At the ML-r2SCAN level, the (015) surface plane of PdAuGa$_3$ (space group Immm, no. 71) shows an E$_{surf}$ of 0.86 J m⁻². According to ML-r2SCAN, GaRuSb (space group F$\bar{4}$3m, no. 216) has a modulus of elasticity in shear of 23.5 GPa.